Learned estimates of DFT results (not first-principles results):

1. FeVO4 (No. 62): ML-r2SCANh (remark: without LO-TO splitting) highest Γ-point phonon frequency 974 cm^-1
2. amorphous Ge6Sb10Se84: ML-r2SCAN+rVV10 (remark: a learned potential made the glass) modulus of elasticity in tension 14 GPa
3. Tm2US5 (No. 62): ML-r2SCAN effective mass of electrons 1.4 mₑ
4. Y6Sb5S (No. 36): ML-r2SCAN shear modulus G 40 GPa